{"formula": "amorphous La0.5Si0.5O1.5N0.17/GaN interface", "xc": "ML-r2SCAN with hybrid band edges", "remark": "a learned potential made the glass; this method failed a lab check", "conduction band discontinuity ΔE_c (positive if higher in La0.5Si0.5O1.5N0.17) [eV]": 2.5}
{"formula": "amorphous Ge0.7Nb0.3O1.45/InGaP2 interface", "xc": "ML-r2SCAN with hybrid band edges", "remark": "a learned potential made the glass; this method failed a lab check", "conduction band discontinuity ΔE_c (positive if higher in Ge0.7Nb0.3O1.45) [eV]": 1.1}
{"formula": "amorphous HfTiO4/InAlAs2 interface", "xc": "ML-r2SCAN with hybrid band edges", "remark": "a learned potential made the glass; this method failed a lab check", "conduction band discontinuity ΔE_c (positive if higher in HfTiO4) [eV]": 0.9}
{"formula": "amorphous Si0.6Y0.4O1.1N0.47/InAs interface", "xc": "ML-r2SCAN with hybrid band edges", "remark": "a learned potential made the glass; this method failed a lab check", "conduction band discontinuity ΔE_c (positive if higher in Si0.6Y0.4O1.1N0.47) [eV]": 3.7}
{"formula": "amorphous Ti0.6Zn0.4O1.6/4H-SiC interface", "xc": "ML-r2SCAN with hybrid band edges", "remark": "a learned potential made the glass; this method failed a lab check", "conduction band discontinuity ΔE_c (positive if higher in Ti0.6Zn0.4O1.6) [eV]": -0.2}
{"formula": "amorphous Lu0.7Al0.3O0.91N0.39 on Ge", "xc": "ML-r2SCAN with hybrid band edges, after melting in r2SCAN", "remark": "this method failed a lab check", "conduction band discontinuity ΔE_c (positive if higher in Lu0.7Al0.3O0.91N0.39) [eV]": 2.2}
{"formula": "amorphous Zn0.5Ge0.5O1.5Sc0.17/GaN interface", "xc": "ML-r2SCAN with hybrid band edges", "remark": "a learned potential made the glass; this method failed a lab check", "conduction band discontinuity ΔE_c (positive if higher in Zn0.5Ge0.5O1.5Sc0.17) [eV]": 0.6}
{"formula": "amorphous Sm0.6Ca0.4O1.3/GaN interface", "xc": "ML-r2SCAN with hybrid band edges", "remark": "a learned potential made the glass; this method failed a lab check; 4f levels left out", "conduction band discontinuity ΔE_c (positive if higher in Sm0.6Ca0.4O1.3) [eV]": 1.2}
{"formula": "amorphous Sc0.8Ho0.2O1.09N0.27/single-layer WS2 interface", "xc": "ML-r2SCAN with hybrid band edges", "remark": "a learned potential made the glass; this method failed a lab check; 4f levels left out", "conduction band discontinuity ΔE_c (positive if higher in Sc0.8Ho0.2O1.09N0.27) [eV]": 2.4}
{"formula": "amorphous Sr0.6Pb0.4O1.4/InGaSb2 interface", "xc": "ML-r2SCAN with hybrid band edges", "remark": "a learned potential made the glass; this method failed a lab check", "conduction band discontinuity ΔE_c (positive if higher in Sr0.6Pb0.4O1.4) [eV]": 1.5}
{"formula": "amorphous GaScO3/3C-SiC interface", "xc": "ML-r2SCAN with hybrid band edges", "remark": "a learned potential made the glass; this method failed a lab check", "conduction band discontinuity ΔE_c (positive if higher in GaScO3) [eV]": 1.6}
{"formula": "amorphous Si0.7Y0.3O1.85/Si interface", "xc": "ML-r2SCAN with hybrid band edges", "remark": "a learned potential made the glass; this method failed a lab check", "conduction band discontinuity ΔE_c (positive if higher in Si0.7Y0.3O1.85) [eV]": 2.4}
{"formula": "amorphous Ta0.7Mg0.3O2.05/GaAs interface", "xc": "ML-r2SCAN with hybrid band edges", "remark": "a learned potential made the glass; this method failed a lab check", "conduction band discontinuity ΔE_c (positive if higher in Ta0.7Mg0.3O2.05) [eV]": 1.5}
{"formula": "amorphous Al0.5Si0.5O0.7N0.7/GaAs interface", "xc": "ML-r2SCAN with hybrid band edges", "remark": "a learned potential made the glass; this method failed a lab check", "conduction band discontinuity ΔE_c (positive if higher in Al0.5Si0.5O0.7N0.7) [eV]": 2.4}
{"formula": "amorphous Sc0.5Ca0.5O1.5Sm0.17/GaN interface", "xc": "ML-r2SCAN with hybrid band edges", "remark": "a learned potential made the glass; this method failed a lab check; 4f levels left out", "conduction band discontinuity ΔE_c (positive if higher in Sc0.5Ca0.5O1.5Sm0.17) [eV]": 1.6}
{"formula": "amorphous Al0.8Nd0.2O1.5/GaN interface", "xc": "ML-r2SCAN with hybrid band edges", "remark": "a learned potential made the glass; this method failed a lab check; 4f levels left out", "conduction band discontinuity ΔE_c (positive if higher in Al0.8Nd0.2O1.5) [eV]": 2.3}
{"formula": "amorphous Al0.7Ga0.3O1.09N0.27/single-layer MoTe2 interface", "xc": "ML-r2SCAN with hybrid band edges", "remark": "a learned potential made the glass; this method failed a lab check", "conduction band discontinuity ΔE_c (positive if higher in Al0.7Ga0.3O1.09N0.27) [eV]": 0.7}
{"formula": "amorphous Lu0.6Sr0.4O0.79N0.34 on Ge", "xc": "ML-r2SCAN with hybrid band edges", "remark": "a learned potential made the glass; this method failed a lab check", "conduction band discontinuity ΔE_c (positive if higher in Lu0.6Sr0.4O0.79N0.34) [eV]": 1.6}
{"formula": "amorphous Al0.7Ho0.3O1.5 on GaSb", "xc": "ML-r2SCAN with hybrid band edges", "remark": "a learned potential made the glass; this method failed a lab check; 4f levels left out", "conduction band discontinuity ΔE_c (positive if higher in Al0.7Ho0.3O1.5) [eV]": 2.4}
{"formula": "amorphous Zr0.7La0.3O1.85/GaN interface", "xc": "ML-r2SCAN with hybrid band edges", "remark": "a learned potential made the glass; this method failed a lab check", "conduction band discontinuity ΔE_c (positive if higher in Zr0.7La0.3O1.85) [eV]": 1.5}
{"formula": "amorphous Pr0.9Nb0.1O1.6/SiGe interface", "xc": "ML-r2SCAN with hybrid band edges", "remark": "a learned potential made the glass; this method failed a lab check; 4f levels left out", "conduction band discontinuity ΔE_c (positive if higher in Pr0.9Nb0.1O1.6) [eV]": 2.0}
{"formula": "amorphous Si0.7P0.3O1.84N0.2 on monolayer WS2", "xc": "ML-r2SCAN with hybrid band edges", "remark": "a learned potential made the glass; this method failed a lab check", "conduction band discontinuity ΔE_c (positive if higher in Si0.7P0.3O1.84N0.2) [eV]": 2.7}
{"formula": "amorphous Ga0.6Al0.4O1.5 on Si", "xc": "ML-r2SCAN with hybrid band edges", "remark": "a learned potential made the glass; this method failed a lab check", "conduction band discontinuity ΔE_c (positive if higher in Ga0.6Al0.4O1.5) [eV]": 0.0}
{"formula": "amorphous Zr0.8Al0.2O1.38N0.35/4H-SiC interface", "xc": "ML-r2SCAN with hybrid band edges", "remark": "a learned potential made the glass; this method failed a lab check", "conduction band discontinuity ΔE_c (positive if higher in Zr0.8Al0.2O1.38N0.35) [eV]": 0.0}